Approximate values from a learned model for known or invented materials (not first-principles results)

Ca$_{3}$Pt$_{3}$Ga$_{8}$ [C2/m, No. 12]
functional: ML-r²SCAN
estimated band gap: 0.00 eV